Rough figures, taken from calculations and perturbed at random

- HfO2 (space group Pca21), Ta replacing a Hf atom beside a Sc atom occupying a Hf site: approximate HSE06 (remark: some electrons of Sc_Hf–Ta_Hf(-4) may be the host's own) transition level for -2/-4 relative to the VBM 5.28 eV
- β-Ga2O3, Ca_Ga substitutional defect in the first coordination shell of the Al_Ga substitutional defect: approximate HSE06 energy of the +1/0 transition above the valence band top -0.08 eV
- monoclinic ZrO2 (space group P21/c), gallium replacing a zirconium atom next to hafnium substituting for zirconium: approximate HSE06 (remark: the host may rearrange around Ga_Zr–Hf_Zr(+1)) ε(+1/0) referenced to the valence band edge 0.19 eV
- low quartz (SiO2), 1NN complex of C on the O sublattice with H at an interstitial site: approximate HSE06 ε(0/-1) referenced to the valence band edge 5.61 eV
- 4H-SiC (space group P63mc), Ti_Si substitutional defect and the O interstitial on neighbouring sites: approximate HSE06 0/-2 ionization level above the VBM 2.42 eV
- zinc-blende GaP, N_P-V_P pair: approximate HSE06 (remark: N_P–v_P can rearrange into a lower defect) transition level for +3/+1 relative to the VBM -0.12 eV
- alpha-Al2O3 (space group R-3c), Y on Al's site next to Y on Al's site: approximate HSE06 position of the +1/0 level above the VBM 0.19 eV
- HfZrO4 (space group Pc), F on the O site, an ordered alloy: approximate HSE06 location of ε(0/-1) above the valence band edge 5.62 eV